compound, symmetry, system, theory, remark, result
glassy As₁₅Sb₁₆Sn₇Se₄₉Te₁₃, -, -, ML-r2SCAN+D3, a learned potential made the glass, formation energy -0.10 eV/atom
interface of InAs with InₓAl₁₋ₓP (x = 0.8125) on AlAs(001), -, -, ML-HSE06 with spin–orbit coupling, this method failed a lab check, electron barrier from the first layer into the second 0.74 eV
AgYTe₂ (001)/RbCl (100) stack, -, -, ML-r2SCAN+rVV10 with HSE06 band edges, -, valence offset (film less substrate) 3.42 eV
Cs2FeSnS5, P-1, at 300 K, ML-r2SCAN+rVV10, -, isotopically pure lattice thermal conductivity 0.72 W/(m K)
glassy 49.3Al₂O₃–40.3TeO₂–10.4BaO (mol%), -, -, ML-r2SCAN with HSE06's shift, a learned potential made the glass; this method failed a lab check, predicted Tauc gap 4.16 eV
Al₃O₇, No. 15, "(100) facet, from the bulk band edges", ML-r2SCAN+U, -, ionization potential 6.84 eV
glassy Sb₃₅Ge₁₀Te₅₅, -, -, ML-r2SCAN with HSE06's shift, a learned potential made the glass; this method failed a lab check, predicted Tauc gap 0.60 eV
amorphous SiO2/HfO2 with an oxide layer of 75% Ca and 25% In, -, -, ML-r2SCAN, a learned potential made the glass; this method failed a lab check; the HfO2 is largely crystalline, threshold shift -0.733 V